Subject: Tl₂SiW₂Se₄S₃ ML-estimated enthalpy of formation from the elements
Hi, the value is -0.60 eV/atom.
Actually the ML-estimated formation enthalpy of Na8CuCl2O4 is -1.69 eV/atom.
The ML-estimated formation enthalpy of Ba2Sb has a value of -1.00 eV/atom.
In addition, the ML-estimated formation enthalpy of AlSI is -1.0 eV per atom.